# Properties predicted by machine learning for materials that may not exist

Mn$_7$VSi$_4$ (#4) by ML-DFT (r2SCAN) → interband ε2 (5 eV) 9.4
Sr$_2$Au$_5$ (#12) by ML-DFT (r2SCAN) → interband ε2 (5 eV) 5.15
ScTiSi (#129) by ML-DFT (r2SCAN) → interband ε2 (5 eV) 7.67
CaY8AsP2Se6 (C2/m) by ML-DFT (r2SCAN) → interband ε2 (5 eV) 8.02
Mg$_2$Si$_9$In (#123) by ML-DFT (r2SCAN) → interband ε2 (5 eV) 10.4
TaPdMg (#189) by ML-DFT (r2SCAN) → interband ε2 (5 eV) 7.78
Pt$_2$Ni$_6$Ir (#69) by ML-DFT (r2SCAN) → interband ε2 (5 eV) 5.02
LaCoAg (Pmma) by ML-DFT (r2SCAN) → interband ε2 (5 eV) 5.47